Surrogate-model predictions

I4/mmm In(110) on P4132 Mo3Al2C(110) by ML-estimated r2SCAN+rVV10 -> work of separation per unit area 2.4 J m⁻²
body-centered tetragonal indium(110)/NiAs-type rhodium monotelluride (10-11) interface by ML-estimated r2SCAN+rVV10 -> work of separation per unit area 2 J m⁻²
hexagonal tungsten carbide (10-10)/cubic lanthanum(111) interface by ML-estimated r2SCAN+rVV10 -> work of separation per unit area 3.9 J m⁻²
P-3m1 Ni2In3(01-11) on F-43m CdTe(100) by ML-estimated r2SCAN+rVV10 (remark: this method failed a lab check: work of separation) -> work of separation per unit area 0.9 J m⁻²
silicon carbide (110) (F-43m)/sulvanite-type copper tantalum telluride (110) interface by ML-estimated r2SCAN+rVV10 -> work of separation per unit area 1 J m⁻²
cubic scandium trialuminide (100)/MAX-phase Ti2AlN(0001) interface by ML-estimated r2SCAN+rVV10 -> work of separation per unit area 4 J m⁻²
I4/mmm TaNi2(110) on C2/m Ni3Sn4(20-1) by ML-estimated r2SCAN+rVV10 -> work of separation per unit area 3.2 J m⁻²
monoclinic zirconium triselenide (101)/orthorhombic germanium monosulfide (100) interface by ML-estimated r2SCAN+rVV10 -> work of separation per unit area 0.3 J m⁻²
Im-3m W(100) on Pm-3m PrHg(111) by ML-estimated r2SCAN+rVV10 -> work of separation per unit area 3.1 J m⁻²
Fd-3m LiGa(111) on Im-3m Mo(110) by ML-estimated r2SCAN+rVV10 -> work of separation per unit area 2.8 J m⁻²
P63/mmc RhTe(10-11) on Cmc21 Rb2Se3(110) by ML-estimated r2SCAN+rVV10 (remark: this method failed a lab check: work of separation) -> work of separation per unit area 0.8 J m⁻²
monoclinic arsenic telluride (201)/zinc-blende zinc telluride (110) interface by ML-estimated r2SCAN+rVV10 -> work of separation per unit area 0.2 J m⁻²
hexagonal ruthenium(10-10)/orthorhombic palladium monogermanide (101) interface by ML-estimated r2SCAN+rVV10 -> work of separation per unit area 3.9 J m⁻²
P4/mmm CuAu(101) on Pnnm FeAs2(101) by ML-estimated r2SCAN+rVV10 (remark: this method failed a lab check: work of separation) -> work of separation per unit area 2.1 J m⁻²
cubic LaPb3(110)/rhombohedral KPrO2(10-14) interface by ML-estimated r2SCAN+rVV10 (remark: this method failed a lab check: work of separation) -> work of separation per unit area 0.6 J m⁻²
tetragonal PdHg(110)/orthorhombic calcium orthostannate (010) interface by ML-estimated r2SCAN+rVV10 (remark: this method failed a lab check: work of separation) -> work of separation per unit area 1 J m⁻²
fcc copper(110)/cubic iridium(100) interface by ML-estimated r2SCAN+rVV10 -> work of separation per unit area 4.2 J m⁻²
tetragonal titanium diantimonide (101)/cubic Co2MnSi(111) interface by ML-estimated r2SCAN+rVV10 -> work of separation per unit area 3.2 J m⁻²
cubic ScPt3(111)/rhombohedral Ba3As2O8(0001) interface by ML-estimated r2SCAN+rVV10 (remark: this method failed a lab check: work of separation) -> work of separation per unit area 1 J m⁻²
tetragonal molybdenum disilicide (001)/D022 NbGa3(001) interface by ML-estimated r2SCAN+rVV10 -> work of separation per unit area 3.1 J m⁻²
tetragonal tin(100)/orthorhombic Y3Ge4(001) interface by ML-estimated r2SCAN+rVV10 -> work of separation per unit area 1.4 J m⁻²
monoclinic Ni3Sn4(20-1)/orthorhombic ditungsten carbide (101) interface by ML-estimated r2SCAN+rVV10 -> work of separation per unit area 3.3 J m⁻²
Imma BaAg2(112) on R-3m PdCoO2(01-12) by ML-estimated r2SCAN+rVV10 -> work of separation per unit area 1.9 J m⁻²
α-MoB(001)/cubic Ir3Ge7(100) interface by ML-estimated r2SCAN+rVV10 -> work of separation per unit area 2.6 J m⁻²
monoclinic tantalum trisulfide (10-2)/tetragonal tantalum arsenide (001) interface by ML-estimated r2SCAN+rVV10 -> work of separation per unit area 2.6 J m⁻²
MAX-phase Ti2AlN(0001)/hexagonal lithium peroxide (11-20) interface by ML-estimated r2SCAN+rVV10 (remark: this method failed a lab check: work of separation) -> work of separation per unit area 7.7 J m⁻²
nickel(001)–ditungsten carbide (111) (ζ-Fe2N type) interface by ML-estimated r2SCAN+rVV10 (remark: this method has passed no lab check, and failed one on pairs that react) -> interface separation energy 4.2 J m⁻²
hexagonal tantalum disilicide (10-10)/cubic calcium(100) interface by ML-estimated r2SCAN+rVV10 -> work of separation per unit area 2.3 J m⁻²
orthorhombic YGe(111)/cubic yttrium hexaboride (110) interface by ML-estimated r2SCAN+rVV10 -> work of separation per unit area 2.3 J m⁻²
Pm-3m TlBr(110) on R-3m BaSiF6(11-20) by ML-estimated r2SCAN+rVV10 -> work of separation per unit area 0.3 J m⁻²
orthorhombic cesium lead bromide (010)/rhombohedral bismuth triiodide (01-12) interface by ML-estimated r2SCAN+rVV10 -> work of separation per unit area 0.4 J m⁻²
AgMg(110)–cobalt disilicide (110) (fluorite type) interface by ML-estimated r2SCAN+rVV10 (remark: this method has passed no lab check, and failed one on pairs that react) -> interface separation energy 2.3 J m⁻²